Surrogate-model predictions

cubic CoGa (110)/cubic BaO (100) interface by ML-estimated r²SCAN+rVV10 (remark: this method failed a lab check: work of separation) → work of separation per unit area 0.65 J m⁻²
tetragonal Ta2Si (101)/cubic TbHg (100) interface by ML-estimated r²SCAN+rVV10 → work of separation per unit area 2.99 J m⁻²
Fd-3m TiW(111) [bcc (111)] on R-3m KHoS2(10-14) by ML-estimated r²SCAN+rVV10 (remark: this method failed a lab check: work of separation) → work of separation per unit area 1.81 J m⁻²
cubic BN (110)/monoclinic AlNbO4 (001) interface by ML-estimated r²SCAN+rVV10 → work of separation per unit area 0.67 J m⁻²
cubic NdCd (100)/cubic Nb3Te (100) interface by ML-estimated r²SCAN+rVV10 → work of separation per unit area 3.21 J m⁻²
cubic LaPb3 (100)/orthorhombic Rb2Se3 (010) interface by ML-estimated r²SCAN+rVV10 (remark: this method failed a lab check: work of separation) → work of separation per unit area 0.99 J m⁻²
tetragonal Fe2B (211)/hexagonal Ti (10-10) interface by ML-estimated r²SCAN+rVV10 → work of separation per unit area 5.18 J m⁻²
Pt(111) on MoC(10−11) (tungsten carbide structure) by ML-estimated r²SCAN+rVV10 (remark: this method has passed no lab check, and failed one on pairs that react) → interface separation energy 4.33 J m⁻²